A machine-learned model estimated all of the following values to approximate the stated functional; they are not calculations or measurements. Some random noise has been added.

For a pair of adjacent defects in germanium comprising Mo at an interstitial site and the Y_Ge substitutional defect, surrogate HSE06 gives the neutral-pair binding energy (positive when the pair is more stable than its separate neutral parts) as 2.4 eV.
Result for the nearest-neighbour pair of Br occupying one N site and the N monovacancy in cubic BN, surrogate HSE06 level, binding energy (drop in energy from two distant neutral defects to one neutral pair): 3.5 eV.
We consider Au(001) on rhombohedral MoB2-type MoB2(10-14) with 1.3e15 C atoms per square centimetre between them (remark: this method has passed no lab check, and failed one on pairs that react), for which the surrogate r2SCAN+rVV10 work of separation (relaxed, with the impurity staying on whichever surface gives the lower energy) is about 1.19 J/m2.
Evaluating the binding energy for H on the O sublattice with a single Ag atom replacing Sc as its nearest neighbour in bixbyite Sc2O3 (remark: all defects neutral) with surrogate HSE06 gives 1.9 eV.
